Machine-learning estimates, not calculations

| compound | functional | remark | result |
|---|---|---|---|
| TaN(10-10) (P-6m2)/CoGe2(110) (Cmce) interface | estimated r2SCAN+rVV10 | - | ideal work of separation (W_sep) 1.95 J/m^2 |
| Si(111) (Fd-3m)/GaN(100) (F-43m) interface | estimated r2SCAN+rVV10 | - | ideal work of separation (W_sep) 4.19 J/m^2 |
| ZrTe(11-20) (P-6m2)/BaZnOS(110) (Cmcm) interface | estimated r2SCAN+rVV10 | this method failed a lab check: work of separation | ideal work of separation (W_sep) 2.09 J/m^2 |
| Fm-3m Ir(110) on P63/mmc PtSn(10-10) | estimated r2SCAN+rVV10 | - | ideal work of separation (W_sep) 3.21 J/m^2 |
| Rh2P(111) (Fm-3m)/Hf3AlN(001) (Cmcm) interface | estimated r2SCAN+rVV10 | - | ideal work of separation (W_sep) 3.51 J/m^2 |
| ScGe2(001) (Cmcm)/BaMg2P2(0001) (P-3m1) interface | estimated r2SCAN+rVV10 | this method failed a lab check: work of separation | ideal work of separation (W_sep) 1.11 J/m^2 |
| Ti2N(210) (P42/mnm)/Ti3AlC(100) (Pm-3m) interface | estimated r2SCAN+rVV10 | - | ideal work of separation (W_sep) 3.89 J/m^2 |
| interface between Re(0001) and LaB6(111) | estimated r2SCAN+rVV10 | this method has passed no lab check, and failed one on pairs that react | separation work 3.1 J/m^2 |
| I4/mmm Hf3Te2(001) on Cmcm TiSi2(010) | estimated r2SCAN+rVV10 | - | ideal work of separation (W_sep) 1.53 J/m^2 |
| Hf(10-11) (P63/mmc)/Mo(110) (Im-3m) interface | estimated r2SCAN+rVV10 | - | ideal work of separation (W_sep) 4.87 J/m^2 |
| Nb5N6(0001) (P63/mcm)/ScAuSn(110) (F-43m) interface | estimated r2SCAN+rVV10 | this method failed a lab check: work of separation | ideal work of separation (W_sep) 2.1 J/m^2 |
| CoAl(110) (Pm-3m)/CuScO2(10-10) (P63/mmc) interface | estimated r2SCAN+rVV10 | this method failed a lab check: work of separation | ideal work of separation (W_sep) 1.22 J/m^2 |
| LaRh(010) (Cmcm)/FeAl3Si2(110) (Pbcn) interface | estimated r2SCAN+rVV10 | - | ideal work of separation (W_sep) 1.99 J/m^2 |
| YAg(111) (Pm-3m)/BeSe(110) (F-43m) interface | estimated r2SCAN+rVV10 | this method failed a lab check: work of separation | ideal work of separation (W_sep) 0.96 J/m^2 |
| Pt(111) (Fm-3m)/K3Sb(0001) (P63/mmc) interface | estimated r2SCAN+rVV10 | this method failed a lab check: work of separation | ideal work of separation (W_sep) 1.26 J/m^2 |
| P63/mmc Ru(0001) on R-3c AlF3(11-20) | estimated r2SCAN+rVV10 | this method failed a lab check: work of separation | ideal work of separation (W_sep) 0.44 J/m^2 |